Output of a DFT surrogate for real and hypothetical materials (not calculations)

ML-r2SCAN meta-GGA predicts that CuLa2Se2O2 [I4/mmm, tetragonal] has an estimated band gap of 0.00 eV.

ML-HSE06 hybrid DFT gives substitutional nitrogen on the selenium site (N_{Se}) in AlZn2PSe2 [Cmc2_1, orthorhombic] (remark: further charges may be stable) a transition level ε(-1/0) measured from the VBM of 0.11 eV.

ML-r2SCAN meta-GGA gives a neutral vacancy on the oxygen sublattice (V_{O}) in barium aluminum oxide [P-43m, cubic] (at the O-rich extreme) an E_form of 6.48 eV.

ML-r2SCAN meta-GGA gives a (100) slab of In4PbSe7 [Pmn2_1, orthorhombic] a VBM depth below vacuum of 5.78 eV.

ML-HSE06 hybrid DFT predicts that CsKAl6Si2Sb4 [Pmn21] has a formation enthalpy of -0.22 eV/atom.

ML-r²SCAN+rVV10 predicts that MoHf2O7 [P-1, triclinic] has an estimated band gap of 2.49 eV.

ML-r²SCAN with HSE06's shift predicts that amorphous Zn0.39Sn0.32In0.15Hf0.14Ox (remark: a learned potential made the glass; this method failed a lab check) has an estimated optical gap E_opt from Tauc extrapolation of 2.67 eV.

ML-r2SCAN meta-GGA predicts that crystalline CrNi on amorphous SiO2 (remark: a learned potential made the glass; this method failed a lab check) has an EWF of 4.41 eV.

ML-r²SCAN with hybrid band edges gives amorphous gallium oxide/gallium antimonide (remark: a learned potential made the glass; this method failed a lab check) an electron injection barrier of 0.01 eV.

ML-r2SCAN meta-GGA predicts that a (131) slab of HfScBeN3 [C2/m, monoclinic] has a VBM depth below vacuum of 4.16 eV.

ML-r²SCAN+rVV10 with HSE06 band edges predicts that the gold(001)/potassium magnesium fluoride (110) (cubic perovskite structure) interface has a Schottky barrier Φn of 4.15 eV.

ML-r2SCAN meta-GGA predicts that the (001) surface of TcIr3 [Pmm2] has an E_surf of 2.75 J/m².

ML-r²SCAN+rVV10 predicts that amorphous La–C (39 at.% La and 61 at.% C, density 2.694 g/cm³) (remark: a learned potential made the glass) has a Young's modulus of 111 GPa.

ML-r²SCAN with HSE06 band edges predicts that the silicon(001)/ZrRu2 interface, with interfacial Sc (remark: this method failed a lab check) has a Schottky barrier Φn of 0.36 eV.

ML-HSE06 hybrid DFT gives Cs3As4OBr6F7 [P1, triclinic] (remark: without LO-TO splitting) a highest Γ-point phonon frequency of 794 cm^-1.

ML-r²SCAN+rVV10 gives P4_2/nmc Nb4O5(100) grown on P6_3/mmc tungsten diselenide (0001), fit 2 (remark: this method failed a lab check) a W_sep of 0.96 J/m².

ML-r2SCAN meta-GGA gives a (111) slab of cubic Laves phase Ni2Y an oxygen adsorption energy calculated with the r²SCAN functional of -2.54 eV.

ML-r²SCAN+rVV10 predicts that BeMgS2 [Pnma, orthorhombic] (remark: without LO-TO splitting) has a highest Γ-point phonon frequency of 648 cm^-1.

ML-r2SCAN meta-GGA predicts that MoLa2C2 [P4_2/mnm, tetragonal] has an estimated band gap of 0.00 eV.

ML-r2SCAN meta-GGA gives the Ce–Nb exchange defect in Nb7Ce [Im-3m, cubic] (charge: 0) a site-exchange energy for two neighboring atoms of 0.14 eV.

ML-r2SCAN meta-GGA predicts that Sr2ScSbO6 [Pm] has an electron effective mass m* of 0.58 m0.

ML-r2SCAN meta-GGA gives AgZn3BS5 [C2221] a high-frequency dielectric constant ε∞ (r2SCAN) of 5.94.

ML-HSE06 with spin–orbit coupling gives In0.5Ga0.5As0.0625Sb0.9375/In0.25Al0.375Ga0.375Sb on GaSb(001) (remark: this method failed a lab check) a valence band discontinuity ΔEv (positive if higher in In0.5Ga0.5As0.0625Sb0.9375) of 0.18 eV.

ML-HSE06 hybrid DFT predicts that KN3·H2O [P63/mcm] has an estimated band gap of 5.10 eV.